- K6Be4O(CO3)6 (space group R-3), (0001) surface: ML-r²SCAN+rVV10 surface energy 0.35 J/m2
- Ba₄MoO₆ (space group R-3c, no. 167), (11-20) surface plane: ML-r²SCAN+rVV10 E_vac − E_VBM 1.78 eV
- a-GeTeS (atomic ratio Ge:Te:S = 53:12:35): ML-r²SCAN+rVV10 (remark: a learned potential made the glass) E_form -0.07 eV atom⁻¹
- Li₂₇Ta₆NbO₃₁ (space group I4/m, no. 87): ML-DFT-HSE06 static dielectric constant 19.1
- AgInSe2 (space group R-3m), neutral In vacancy, In-rich: ML-r²SCAN+rVV10 defect formation energy 2.56 eV
- P(010) (Cmce) grown on Sc₂Se₃(001) (Fddd): ML-r²SCAN+rVV10 with HSE06 band edges valence band step from Sc₂Se₃ to P 0.48 eV
- ZnPdF₆(01-12) (R-3) on a LaRhO₃(110) (Pnma) substrate: ML-r²SCAN+rVV10 (remark: this method failed a lab check) work of separation 1.87 J/m2
- Cs2Mg3Te4 (space group Ibam), Ni on Mg's site: an ML model of the study of a defect (r²SCAN+rVV10, against HSE06's band edges, with one trapped carrier's self-interaction removed) (remark: further charges may be stable) defect formation energy at mid-gap under the most favorable growth conditions 0.81 eV
- a-Si–La–O–N (33.3 at.% Si, 2.1 at.% La, 54.3 at.% O and 10.3 at.% N): ML-DFT-r2SCAN (remark: a learned potential made the glass) E_form -2.60 eV atom⁻¹
- Fe(110) bonded to polar orthorhombic hafnia-type HfO₂(210): ML-r²SCAN+rVV10 with HSE06 band edges electron injection barrier 2.33 eV
- Ba₄CaTe₅ (space group R-3m, no. 166): ML-PBE0 static dielectric constant 11.6
- P63/mmc Cr2AlC(0001) on C2/c Ta2O5(100): ML-r²SCAN+rVV10 (remark: this method failed a lab check) work of separation 2.47 J/m2
- amorphous Co68Y22Ti10 oxide: ML-r²SCAN with HSE06's shift (remark: a learned potential made the glass; this method failed a lab check) predicted Tauc bandgap E_g 3.88 eV
- interface of AlGaAs (Al fraction 0.5625) with GaAsSb (Sb fraction 0.4375), coherently strained to (001)-oriented GaAs: ML-HSE06 + spin-orbit coupling (remark: this method failed a lab check) valence band step from GaAs₀.₅₆₂₅Sb₀.₄₃₇₅ to Al₀.₅₆₂₅Ga₀.₄₃₇₅As -0.94 eV
- Ac(CN₂)I (space group P2₁/m, no. 11): ML-DFT-r2SCAN high-frequency dielectric constant 4.34
- a-GeAsSbSe (atomic ratio Ge:As:Sb:Se = 16:27:50:7): an ML model of a learned potential density 5.54 g/cm^3